Values estimated by a neural network for known or invented materials.

Compound & Symmetry & Case & Method & Remark & Result \\
\hline
LaZr8 & I4/mmm & (110) surface & ML-r2SCAN & - & work function φ 3.72 eV \\
Cs₂ZnSnTe₃ & Fdd2 & - & ML-r²SCANh & - & estimated band gap E_g 2.21 eV \\
Ga2AlCrSe6 & C2/c & - & ML-HSE06 with spin-orbit coupling where it matters, over all directions & - & average electron effective mass 1.52 mₑ \\
BeSi₃₄B₂C₃₆ & Cm & vacancy on the silicon sublattice (V_Si), at the defect's most favorable μ limit & ML-r²SCAN with HSE06 band edges & further charges may be stable & E_form (E_F at midgap) 5.90 eV \\
Sr₂LaBiO₆ & C2/m & - & ML-r²SCAN+rVV10 & - & average electron effective mass 0.66 mₑ \\
Fe2F7 & Imma & - & ML-r²SCAN+U+rVV10 and HSE06 & - & static dielectric constant ε_0 6.52 \\
glassy Ba-In-Ga-O (cation ratio Ba:In:Ga = 56:37:7) & - & - & ML-r²SCAN+rVV10 & a learned potential made the glass & elastic modulus (E) 51.4 GPa \\
glassy aluminum-tellurium-selenium (38 at.% Al, 17 at.% Te and 45 at.% Se) & - & - & ML-r²SCAN+rVV10 & a learned potential made the glass & formation energy -0.71 eV/atom \\
HfNi₆Ge₂Pb₃O₁₈ & P2₁ & migration of the oxygen vacancy, ion charge: -2, path: the easiest & ML-r²SCAN+U on a learned potential's paths & - & migration barrier 0.90 eV \\
Sr₃LaMn₂W₂O₁₂ & P1 & migration of the oxygen vacancy, ion charge: -2, path: the easiest & ML-r²SCAN+U on a learned potential's paths & - & migration barrier 1.09 eV \\
Au₃Na₂P & P4₁32 & - & ML-PBEsol & - & shear modulus 18.3 GPa \\
Ca₂TiNbN₄ & P2/m & (110) face & ML-r2SCAN & - & r²SCAN adsorption energy of O -0.83 eV \\
Mg₃Bi₁₅SbS₂₇ & F4̄3m & - & ML-r2SCAN & without LO-TO splitting & highest phonon wavenumber at q = 0 (without LO–TO splitting) 331 cm^-1 \\
Ba₄Y₄GaSe₂S₁₀ & P1̄ & (011) face, from the bulk band edges & ML-r²SCAN+rVV10 & - & valence band maximum below the vacuum level 5.18 eV \\
SnTeO₃ & P2₁/c & - & ML-r2SCAN & - & estimated band gap E_g 2.78 eV \\
glassy La-Al-Mg-Ti-O (cation ratio La:Al:Mg:Ti = 55:24:11:10) & - & - & ML-r2SCAN & a learned potential made the glass & formation energy -3.37 eV/atom \\
VNi₂B₂Ti & I4/mmm & (112) face & ML-r2SCAN & - & work function φ 4.63 eV \\
LaTmPd₂Ga₂ & P3̄m1 & paired La-on-Tm and Tm-on-La antisites, charge: 0 & ML-r2SCAN & - & energy cost of swapping two nearby atoms 0.23 eV \\
MgIn₂GeN₄ & I4̄2m & at T = 300 K & ML-r2SCAN & - & lattice thermal conductivity κ_pure of isotopically pure material 56 W m-1 K-1 \\
BiAsO₃ & P1̄ & - & ML-r2SCAN & - & formation energy from the elements -1.31 eV/atom \\
Eu₃Ti₂O₆ & I4/mmm & - & ML-PBEsol & - & formation energy from the elements -3.10 eV/atom \\
ThCr2Si2-type LaIr₂Si₂ & - & - & ML-r2SCAN & - & mean linear CTE at 300 K 7.6 ppm/°C \\
MgB₂ in contact with InP(001) & - & - & ML-r2SCAN & - & interfacial energy 0.57 J m⁻² \\
ZnO/InGaN (In fraction 0.0625) heterostructure, strained to GaN (101̄0) & - & - & ML-HSE06 + spin-orbit coupling & this method failed a lab check & conduction band lineup (In₀.₀₆₂₅Ga₀.₉₃₇₅N measured from ZnO) 0.19 eV \\